{"compound": "La2Ca2Sb2N", "space_group": "I4/mmm, No. 139", "method": "ML-r²SCAN+rVV10", "daylight through a 10 nm film [%]": 48.0}
{"compound": "SiGa2B2", "space_group": "P4/mbm, No. 127", "method": "ML-r2SCAN", "unscreened plasma energy of free electrons [eV]": 7.48}
{"compound": "InGaO3(0001) (P63/mmc) with a TaN(10-10) (P-62m) overlayer", "method": "ML-r²SCAN+rVV10", "interface dipole [eV]": -0.44}
{"compound": "TiHf7O16", "space_group": "P-1, No. 2", "method": "ML-r2SCAN", "strongest infrared line's intensity [km/mol]": 3679}
{"compound": "CsNa2PrCl6", "space_group": "R3", "method": "ML-r²SCAN+rVV10 shifted to the HSE06 gap", "refractive index at 589 nm (across c)": 1.66}
{"compound": "Zn6Nb5Sc", "space_group": "Immm, No. 71", "method": "ML-r2SCAN", "interband ε2 (5 eV)": 7.69}
{"compound": "In17Pd2", "space_group": "R-3m, No. 166", "method": "ML-r2SCAN", "interband ε2 (1.5 eV)": 41.8}
{"compound": "PdCr3ZnTi3", "space_group": "P3m1, No. 156", "method": "ML-r2SCAN", "longitudinal sound speed [km/s]": 5.49}
{"compound": "SrPSe", "space_group": "P21/c, No. 14", "method": "ML-r2SCAN", "gap slope with pressure [meV/GPa]": -23}
{"compound": "Y4HfNi6GePd8", "space_group": "P63/mmc", "method": "ML-r2SCAN", "interband ε2 (5 eV)": 7.25}
{"compound": "NH6PO4", "space_group": "I-42d", "method": "ML-r²SCAN + spin-orbit coupling", "conduction spin splitting [meV]": 0.0}
{"compound": "Co3Ge4", "space_group": "C2/m", "method": "ML-r2SCAN", "elastic constant (C66) [GPa]": 73.9}
{"compound": "Al9Ir2Ca", "space_group": "P6/mmm, No. 191", "method": "ML-r2SCAN", "cohesive energy with spin-orbit coupling [eV/atom]": 4.50}
{"compound": "LiC(011) (Immm)/ScF3(100) (Pm-3m) heterojunction", "method": "ML-r²SCAN+rVV10 with HSE06 band edges", "conduction offset (film less substrate) [eV]": -0.02}
{"compound": "IrRuLaB2", "space_group": "I-4m2, No. 119", "method": "ML-r2SCAN", "unscreened plasma energy of free electrons [eV]": 2.83}
{"compound": "AlPd2Hf2Sb", "space_group": "I-42d, No. 122", "method": "ML-r2SCAN", "largest longitudinal g [mV m/N]": 9}
{"compound": "PtAu", "space_group": "P4/mmm, No. 123", "system": "v_Pt (q = 0)", "method": "ML-r2SCAN", "change of the net moment by a vacancy [μB]": 0.001}
{"compound": "Co8PtZn2", "space_group": "C2/m", "method": "ML-r2SCAN", "reflectance (650 nm) [%]": 66.0}
{"compound": "Pd4CaSi12", "space_group": "Im-3, No. 204", "method": "ML-r2SCAN", "elastic constant (C11) [GPa]": 147}
{"compound": "CaLa2PdO6", "space_group": "P21/c", "method": "ML-r2SCAN", "mean phonon frequency [cm-1]": 311}
{"compound": "Mn7Li4P6O24", "space_group": "P-1, No. 2", "method": "ML-r²SCAN+U", "distance to the next conduction band of its spin [eV]": 0.44}
{"compound": "Sn2Rb2SbP", "space_group": "P3m1, No. 156", "method": "ML-r²SCAN+rVV10", "electron mass (along c) [m_e]": 0.38}
{"compound": "C6H7IO3", "space_group": "P212121, No. 19", "method": "ML-r²SCAN + spin-orbit coupling", "r2SCAN gap with the coupling [eV]": 3.56}
{"compound": "SnCa4O6", "space_group": "R-3m, No. 166", "method": "ML-r2SCAN", "vibrational free energy (200 K) [meV/atom]": 46.1}